{"compound": "Mg₂Rh₂Tb", "space_group": "I4/mmm, no. 139", "method": "ML-r2SCAN meta-GGA", "largest gap in the vibrational density of states (VDOS) [cm-1]": 20}
{"compound": "Co4OF11", "space_group": "C2", "method": "ML-r2SCAN+U", "largest gap in the vibrational density of states (VDOS) [cm-1]": 54}
{"compound": "ZrBiSbO₆", "space_group": "P4₂nm, no. 102", "method": "ML-r2SCAN+U", "largest gap in the vibrational density of states (VDOS) [cm-1]": 18}
{"compound": "Pt₄Ga₁₂Ca₄S", "space_group": "P6₃/m, no. 176", "method": "ML-r2SCAN+rVV10", "largest gap in the vibrational density of states (VDOS) [cm-1]": 6}
{"compound": "LaZn2VN4", "space_group": "Pmn21", "method": "ML-r2SCAN meta-GGA", "largest gap in the vibrational density of states (VDOS) [cm-1]": 94}
{"compound": "ZrAgKSeS₂", "space_group": "P2₁/m, no. 11", "method": "ML-r2SCAN meta-GGA", "largest gap in the vibrational density of states (VDOS) [cm-1]": 2}
{"compound": "MnCu₂O₄", "space_group": "I4₁/a, no. 88", "method": "ML-r2SCAN meta-GGA", "largest gap in the vibrational density of states (VDOS) [cm-1]": 13}
{"compound": "Rb₈SiGe₃F₂₄", "space_group": "Fm3̄m, no. 225", "method": "ML-r2SCAN+rVV10", "largest gap in the vibrational density of states (VDOS) [cm-1]": 116}
{"compound": "TaY₃O₇", "space_group": "P1̄, no. 2", "method": "ML-r2SCAN meta-GGA", "largest gap in the vibrational density of states (VDOS) [cm-1]": 31}
{"compound": "ZrTaP₃O₁₂", "space_group": "R3c, no. 161", "method": "ML-r2SCAN meta-GGA", "largest gap in the vibrational density of states (VDOS) [cm-1]": 272}
{"compound": "RhBa₂F₈", "space_group": "C2/m, no. 12", "method": "ML-r2SCAN+rVV10", "largest gap in the vibrational density of states (VDOS) [cm-1]": 76}
{"compound": "RhFe₈", "space_group": "I4/mmm, no. 139", "method": "ML-r2SCAN meta-GGA", "largest gap in the vibrational density of states (VDOS) [cm-1]": 0}